compound & functional & remark & mean coordination number (MCN) \\
\hline
Co$_{87}$Zr$_7$Hf$_6$ amorphous alloy & ML-r2SCAN & a learned potential made the glass & 13 \\
a-N$_{34}$Si$_{66}$ (2.971 g/cm3) & ML-r²SCAN+rVV10 & a learned potential made the glass; the potential biases the coordination & 4 \\
a-Ga$_{20}$Ge$_{40}$Se$_{40}$ & ML-r²SCAN+rVV10 & a learned potential made the glass & 3 \\
a-S$_{16}$Ge$_9$Se$_{69}$Te$_6$ & ML-r²SCAN+rVV10 & a learned potential made the glass & 2 \\
Fe$_{74}$Zn$_{13}$B$_{10}$Si$_3$ amorphous alloy & ML-r2SCAN & a learned potential made the glass & 12 \\
amorphous Al88B12 at 2.310 g/cm³ & ML-r²SCAN+rVV10 & a learned potential made the glass; the potential biases the coordination & 6 \\
a-Ge$_{13}$P$_{60}$S$_{23}$Ta$_4$ & ML-r²SCAN+rVV10 & a learned potential made the glass & 3 \\
a-Sb$_{18}$Se$_{34}$Te$_{48}$ & ML-r²SCAN+rVV10 & a learned potential made the glass & 2 \\
a-P$_{50}$Te$_{32}$Se$_{18}$ & ML-r²SCAN+rVV10 & a learned potential made the glass & 3 \\
amorphous Ge31As24Se45 & ML-r²SCAN+rVV10 & a learned potential made the glass & 3 \\
Zr$_{48}$W$_{39}$Al$_{13}$ amorphous alloy & ML-r2SCAN & a learned potential made the glass & 12 \\
a-As$_{24}$Te$_{64}$Ga$_{12}$ & ML-r²SCAN+rVV10 & a learned potential made the glass & 3 \\